## glassy Si-Mg-Zr-Y-O-N (cation ratio Si:Mg:Zr:Y = 59:28:8:5, N/(N+O) = 0.26)
ML-r2SCAN with HSE06's shift results
remark: a learned potential made the glass; this method failed a lab check
predicted Eg (Tauc): 4.54 eV

## glassy Zn–Ga–S (16 at.% Zn, 5 at.% Ga and 79 at.% S)
ML-r2SCAN with HSE06's shift results
remark: a learned potential made the glass; this method failed a lab check
predicted Eg (Tauc): 2.09 eV

## glassy Al-Si-Y-O-N (cation ratio Al:Si:Y = 53:41:6, N/(N+O) = 0.13)
ML-r2SCAN with HSE06's shift results
remark: a learned potential made the glass; this method failed a lab check
predicted Eg (Tauc): 5.66 eV

## glassy In–Ge–S (22 at.% In, 23 at.% Ge and 55 at.% S)
ML-r2SCAN with HSE06's shift results
remark: a learned potential made the glass; this method failed a lab check
predicted Eg (Tauc): 1.24 eV

## amorphous La49Sc23Zr20Hf8 oxide
ML-r2SCAN with HSE06's shift results
remark: a learned potential made the glass; this method failed a lab check
predicted Eg (Tauc): 5.24 eV

## glassy Si-Ca-B-O-N (cation ratio Si:Ca:B = 81:13:6, N/(N+O) = 0.43)
ML-r2SCAN with HSE06's shift results
remark: a learned potential made the glass; this method failed a lab check
predicted Eg (Tauc): 5.23 eV

## glassy Hf-Al-O-N (cation ratio Hf:Al = 65:35, N/(N+O) = 0.24)
ML-r2SCAN with HSE06's shift results
remark: a learned potential made the glass; this method failed a lab check
predicted Eg (Tauc): 4.04 eV

## amorphous Zr51Hf28N21 oxide
ML-r2SCAN with HSE06's shift results
remark: a learned potential made the glass; this method failed a lab check
predicted Eg (Tauc): 4.23 eV

## amorphous Li46Se43Si11
ML-r2SCAN with HSE06's shift results
remark: a learned potential made the glass; this method failed a lab check
predicted Eg (Tauc): 3.00 eV

## glassy AlSiYOx (Al:Si:Y = 56:22:22)
ML-r2SCAN with HSE06's shift results
remark: a learned potential made the glass; this method failed a lab check
predicted Eg (Tauc): 6.13 eV

## glassy ZrHfAlSiOx (Zr:Hf:Al:Si = 33:30:25:12)
ML-r2SCAN with HSE06's shift results
remark: a learned potential made the glass; this method failed a lab check
predicted Eg (Tauc): 5.43 eV

## amorphous Ni90Si10 oxide
ML-r2SCAN with HSE06's shift results
remark: a learned potential made the glass; this method failed a lab check
predicted Eg (Tauc): 4.05 eV

## amorphous Si69Ga31 oxide
ML-r2SCAN with HSE06's shift results
remark: a learned potential made the glass; this method failed a lab check
predicted Eg (Tauc): 5.05 eV

## glassy Ti-Te-O (cation ratio Ti:Te = 77:23)
ML-r2SCAN with HSE06's shift results
remark: a learned potential made the glass; this method failed a lab check
predicted Eg (Tauc): 3.73 eV

## glassy Ge–As–Te–Se (36 at.% Ge, 25 at.% As, 26 at.% Te and 13 at.% Se)
ML-r2SCAN with HSE06's shift results
remark: a learned potential made the glass; this method failed a lab check
predicted Eg (Tauc): 0.58 eV

## glassy B-Sc-O-N (cation ratio B:Sc = 66:34, N/(N+O) = 0.71)
ML-r2SCAN with HSE06's shift results
remark: a learned potential made the glass; this method failed a lab check
predicted Eg (Tauc): 3.90 eV